ML estimates for known or invented materials (not first-principles results).

When amorphous Cu5Si8Ta13Zr74 is calculated with ML-DFT-r2SCAN (remark: a learned potential made the glass; the modulus is about 15% above a fully relaxed glass's), the E-modulus is 81 GPa.
We ran ML-r2SCAN with HSE06 band edges on the interface between Ni3Sn4 and Si(110), with segregated Al (remark: this method failed a lab check) and found that its electron barrier height is 0.59 eV.
We ran ML-r2SCAN+rVV10 on P42/mnm RuO2(101) on P-4m2 CdZnTe2(100) [zincblende (110)] (remark: this method failed a lab check) and found that its work of separation is 0.68 J/m2.
When a vanadium-on-Sn substitution in copper zinc tin sulphide (space group I-4) is calculated with ML-DFT-HSE06 (remark: further charges may be stable), the (0/−1) defect level above the top of the valence band is 0.41 eV.
We ran ML-r2SCAN+rVV10 on a film of GaAs(110) on Sr2SnS4(010), lattice match 2 (remark: this method failed a lab check) and found that its work of separation is 0.57 J/m2.
When amorphous B26Fe27Ga4Ni43 is calculated with ML-DFT-r2SCAN (remark: a learned potential made the glass), the mass density (ρ) is 7.80 g/cc.
When amorphous Cu oxynitride with 49% N is calculated with ML-r2SCAN with HSE06's shift (remark: a learned potential made the glass; this method failed a lab check), the estimated Tauc gap is 2.28 eV.
When amorphous Zr90Sr10 oxide is calculated with ML-r2SCAN+rVV10 (remark: a learned potential made the glass), the E-modulus is 127 GPa.
When amorphous Fe51Mo28P21 is calculated with ML-DFT-r2SCAN (remark: a learned potential made the glass), the mass density (ρ) is 7.91 g/cc.
We ran ML-r2SCAN+rVV10 on C18H20Ta2N4O6Se2 (space group P-1) and found that its incompressibility is 13.8 GPa.
We ran ML-DFT-r2SCAN on Mg3MnCd4Ge8Te16 (space group P-1) and found that its lattice contribution to the thermal conductivity at room temperature (directional average, single isotope per element, r2SCAN + BTE) is 1.35 W m-1 K-1.
We ran ML-r2SCAN+rVV10 on the CoSi2(111)/ML PtTe2 junction and found that its unrelaxed interfacial cleavage energy is 0.88 J/m2.
We ran ML-DFT-r2SCAN on HfTaTiMo3 (space group P42/m) and found that its incompressibility is 194 GPa.
We ran ML-r2SCAN+rVV10 on a film of GeS(100) on Cu2CdSnTe4(101) (remark: this method failed a lab check) and found that its work of separation is 0.29 J/m2.
When the (001) surface of Zr2Ga3Rh4 (space group C2/m) is calculated with ML-DFT-r2SCAN, the specific surface energy is 1.59 J/m2.
When the VTe2/ML BiOCl junction is calculated with ML-r2SCAN+rVV10 with HSE06 band edges (remark: this method failed a lab check), the electron barrier height is 0.18 eV.